Estimates from a network trained on simulations for materials that may not exist (not first-principles results):

With ML-r2SCAN meta-GGA, we obtain for amorphous SiO2/HfO2 with a mixed-oxide dipole layer (75% Nb, 25% Y) (remark: a learned potential made the glass; this method failed a lab check; the HfO2 is largely crystalline) a Vt shift of -0.183 V.

Calculations on the ML SnSe2/TiN(110) interface with ML-r2SCAN+rVV10 with HSE06 band edges (remark: this method failed a lab check) yield an n-type SBH of 0.12 eV.